Estimated by a model fitted to DFT

{"formula": "alpha-GaN", "case": "B dopant on a Ga site adjacent to a B dopant on a Ga site", "xc": "ML-predicted DFT-HSE06", "E_b (energy released on pairing) for B_Ga (q = 0) + B_Ga (q = +1) ⇌ (B_Ga–B_Ga) (q = +1) [eV]": 0.51}
{"formula": "β-Si3N4", "sg": "#176", "case": "interstitial Mn atom adjacent to a Zr dopant on a Si site", "xc": "estimated DFT-HSE06", "E_b (energy released on pairing) for p-type limit, E_F = E_v [eV]": 0.41}
{"formula": "monoclinic HfO2", "case": "P dopant on a Hf site adjacent to a Lu dopant on a Hf site", "xc": "ML-predicted DFT-HSE06", "E_b (energy released on pairing) for Lu_Hf (q = -1) + P_Hf (q = -3) ⇌ (Lu_Hf–P_Hf) (q = -4) [eV]": -0.38}
{"formula": "sinoite (Si2N2O)", "case": "O antisite on the N site adjacent to a F dopant on a N site", "xc": "surrogate DFT-HSE06", "E_b (energy released on pairing) for neutral defects [eV]": 1.03}
{"formula": "monoclinic ZrO2", "case": "interstitial Co atom adjacent to a La dopant on a Zr site", "xc": "surrogate DFT-HSE06", "E_b (energy released on pairing) for La_Zr (q = -1) + Co_i (q = +3) ⇌ (La_Zr–Co_i) (q = +2) [eV]": 0.93}
{"formula": "4H-SiC", "case": "interstitial Ni atom adjacent to a missing C atom", "xc": "ML-predicted DFT-HSE06", "E_b (energy released on pairing) for V_C (q = +1) + Ni_i (q = 0) ⇌ (V_C–Ni_i) (q = +1) [eV]": 1.94}
{"formula": "alpha-quartz SiO2", "case": "missing O atom adjacent to a Zn dopant on a Si site", "xc": "ML-DFT-HSE06", "E_b (energy released on pairing) for Zn_Si (q = 0) + V_O (q = +2) ⇌ (Zn_Si–V_O) (q = +2) [eV]": 2.53}
{"formula": "wurtzite AlN", "sg": "P63mc", "case": "La on Al's site next to interstitial Li", "xc": "ML-estimated DFT-HSE06", "E_b (energy released on pairing) for La_Al (q = 0) + Li_i (q = +1) ⇌ (La_Al–Li_i) (q = +1) [eV]": 0.3}
{"formula": "diamond cubic Si", "sg": "Fd-3m", "case": "interstitial Li next to interstitial Si", "xc": "estimated DFT-HSE06", "E_b (energy released on pairing) for Li_i (q = +1) + Si_i (q = -1) + e⁻ ⇌ (Li_i–Si_i) (q = -1) [eV]": 1.42}
{"formula": "MgO", "sg": "Fm-3m", "case": "Sn on Mg's site next to interstitial Mg", "xc": "estimated DFT-HSE06", "E_b (energy released on pairing) for Sn_Mg (q = +2) + Mg_i (q = +2) ⇌ (Sn_Mg–Mg_i) (q = +4) [eV]": -1.79}
{"formula": "alpha-Al2O3", "case": "missing Al atom adjacent to a Be dopant on an Al site", "xc": "estimated DFT-HSE06", "E_b (energy released on pairing) for Be_Al (q = +1) + V_Al (q = +2) ⇌ (Be_Al–V_Al) (q = +3) [eV]": 0.23}
{"formula": "HfZrO4", "sg": "Pc", "case": "Sc on Hf's site next to Y on Zr's site, an ordered alloy", "xc": "estimated DFT-HSE06", "E_b (energy released on pairing) for Sc_Hf (q = -1) + Y_Zr (q = -1) ⇌ (Sc_Hf–Y_Zr) (q = -2) [eV]": -0.14}